Neural-network predictions for materials that may not exist.

Task: estimate the ML-r²SCAN result for Al3GaP4 (C2221) (remark: without LO-TO splitting).
Answer: maximum zone-center phonon frequency (no LO-TO splitting) 455 cm-1

Q: What does ML-r²SCAN give for Na2CeS3 (C2/m) (remark: without LO-TO splitting)?
A: The maximum zone-center phonon frequency (no LO-TO splitting) is 293 cm-1.

Task: estimate the ML-r²SCAN result for Cd4NiTe5 (R3m) (remark: without LO-TO splitting).
Answer: maximum zone-center phonon frequency (no LO-TO splitting) 184 cm-1

Task: estimate the ML-r²SCAN result for K3Gd(AsO4)2 (P21/m) (remark: without LO-TO splitting).
Answer: maximum zone-center phonon frequency (no LO-TO splitting) 895 cm-1